Machine-learning estimates for real and hypothetical materials

1. P21/m HfTe3(001) on I-42d AgInTe2(110): ML-r2SCAN+rVV10 with HSE06 band edges (remark: this method failed a lab check) p-SBH 0.2 eV
2. TiB(001) contact on MgSe2(100), coincidence cell 2: ML-r2SCAN+rVV10 with HSE06 band edges (remark: this method failed a lab check) p-SBH 1.3 eV